Formula & Space group & Case & Method & Isotopically pure lattice thermal conductivity [W/(m K)] \\
\hline
MnMg2S3 & Cc & 300 K & ML-r2SCAN meta-GGA & 15 \\